Output of a DFT surrogate for possibly hypothetical materials (not first-principles results).

Within an ML model of a dielectric-dependent hybrid + spin-orbit coupling, the Y0.5Bi0.5ScO3/BiGaO3 interface, pseudomorphic on Ba0.5Sr0.5Zr0.25Ti0.75O3(001) (remark: this method failed a lab check) is found to have an electron barrier from the first layer into the second of -1.03 eV.
The (0001) surface of BiLuMoO6 (P-31c) (from the bulk band edges) was studied in ML-HSE06, where its ionization potential equals 5.33 eV.
Within ML-r²SCAN+rVV10, a neutral Cl monovacancy in C15H16Cl2N2Pd (P-1) (Cl-rich conditions) is found to have a formation energy of 2.41 eV.
Li5MgZnAs3 (P3m1) was studied in ML-HSE06, where its electronic permittivity equals 7.87.
CuAu(101) deposited on Ti-terminated Ti3SiC2(0001) (312 MAX structure) was studied in ML-r²SCAN+rVV10 (remark: this method failed a lab check), where its work of separation equals 4.16 J/m².
Within ML-r²SCAN+rVV10 with HSE06 band edges, a tetragonal MnAl(001) contact to trigonal SrMg2As2(0001) (remark: this method failed a lab check) is found to have an electron barrier of 0.45 eV.
the In0.4375Al0.1875Ga0.375As0.5Sb0.5/InGaAs (In fraction 0.5) interface, pseudomorphic on InP(001) was studied in ML-HSE06 + spin-orbit coupling (remark: this method failed a lab check), where its electron barrier from the first layer into the second equals -0.48 eV.
The (110) surface plane of GaMgPd2 (Fm-3m) was studied in ML-RPBE, where its adsorption energy of OH by RPBE equals -0.21 eV.
Within ML-r²SCAN+rVV10, a-BaTeZrOx (Ba:Te:Zr = 54:40:6) (remark: a learned potential made the glass) is found to have a density of 5.27 g/cm³.
bilayer Nb2SiTe4 was studied in ML-r²SCAN+rVV10 (remark: this method failed a lab check), where its work of separation equals 0.327 J/m².
Within ML-r2SCAN, OSZn2 (I-42d) is found to have an electronic permittivity of 5.17.
Within ML-HSE06, C5H9N5S (P21/c) is found to have a predicted band gap of 4.51 eV.